Task: estimate the ML-r²SCAN+rVV10 result for a-HfO2-SiO2-ZrO2-Bi2O3 (20.9 mol% SiO2, 17.8 mol% ZrO2 and 4.7 mol% Bi2O3, balance HfO2) (remark: a learned potential made the glass).
Answer: formation energy -3.37 eV/atom

Q: What does ML-r²SCAN+rVV10 give for ML tin monoxide on a rhodium ditelluride electrode?
A: The unrelaxed work of separation is 0.33 J/m².

Task: estimate the ML-r²SCAN with HSE06 band edges result for YPt2 in contact with silicon(111), with interfacial Ca (remark: this method failed a lab check).
Answer: electron barrier 0.58 eV

Q: What does an ML model of the study of adsorption in HSE06+D4 (starting from r²SCAN's structures) give for the (211) face of Nb4AuTa in No. 124?
A: The adsorption energy of H2O by HSE06+D4 is -1.17 eV.

Q: What does ML-r²SCAN give for ytterbium in contact with O-terminated diamond(001)?
A: The interface energy is -6.22 J/m².

Task: estimate the ML-GGA-PBEsol result for HfSn2Se4 in No. 135.
Answer: static permittivity 32.3

Task: estimate the ML-r²SCAN+rVV10 with HSE06 band edges result for P4/nmm HfSiS(001) on F-43m ScPdSb(110) (remark: this method failed a lab check).
Answer: electron barrier 0.50 eV

Q: What does ML-r²SCAN give for the (101) face of Sr2Y2Se5 in No. 62 (from the bulk band edges)?
A: The ionization potential is 5.35 eV.

Task: estimate the ML-r²SCAN+rVV10 result for amorphous Al81Mg19 oxide (remark: a learned potential made the glass).
Answer: Young's modulus 148 GPa

Task: estimate the ML-r²SCAN result for Ag2Au5Zn4 in P-1.
Answer: resistivity at 300 K 10.4 μΩ cm

Task: estimate the ML-r²SCAN with HSE06 band edges result for a F_O center in Ba2Sr(BO3)2 in No. 12 (remark: further charges may be stable).
Answer: transition level above valence band (0/-1) 4.62 eV

Task: estimate the ML-r²SCAN+rVV10 result for the (0001) face of Bi2Se2Te in No. 166 (from the bulk band edges).
Answer: ionization potential 5.63 eV

Task: estimate the ML-r²SCAN result for SiGe3Ru4O16 in No. 52.
Answer: energy of formation -1.60 eV per atom

Task: estimate the ML-r²SCAN+rVV10 with HSE06 band edges result for cubic PtAl(100) on an orthorhombic indium vanadate (011) substrate (remark: this method failed a lab check).
Answer: electron barrier 1.13 eV

Task: estimate the ML-HSE06 + SOC result for the Ga0.375In0.625P/Al0.875Ga0.125As0.4375P0.5625 heterojunction, pseudomorphic on AlP(001) (remark: this method failed a lab check).
Answer: electron barrier from the first layer into the second -0.21 eV

Task: estimate the ML-r²SCAN result for the (221) face of VMn in No. 221.
Answer: work function 3.95 eV

Q: What does ML-r²SCAN+rVV10 give for the (100) face of GeAs2Se3 in No. 92 (from the bulk band edges)?
A: The ionization potential is 5.42 eV.

Task: estimate the ML-r²SCAN+rVV10 result for Rb2As3Te6 in C2/m.
Answer: estimated band gap 0.00 eV

Task: estimate the ML-r²SCAN result for SGe7 in P-43m (at 300 K).
Answer: isotopically pure lattice thermal conductivity 19.4 W/(m K)

Q: What does ML-HSE give for SnO(SeO3) in Ima2?
A: The estimated band gap is 3.96 eV.

Task: estimate the ML-r²SCAN result for PdAu5In4 in No. 12.
Answer: plasma frequency 6.12 eV

Q: What does ML-r²SCAN give for Zr3TaIn6Ag3Te13 in No. 11?
A: The bulk modulus is 26.9 GPa.

Q: What does ML-r²SCAN give for the (010) face of HfZrCuGe4 in No. 63?
A: The surface energy is 1.36 J/m².

Task: estimate the ML-GGA-PBEsol result for the (001) surface of Mn4AuB4 in Immm.
Answer: surface energy 1.91 J/m²